A fitted model's guesses for possibly hypothetical materials (not simulated directly):

## Be2AsBr (space group I-42d, No. 122), (110) facet
ML-r2SCAN+rVV10 results
ionization potential: 5.71 eV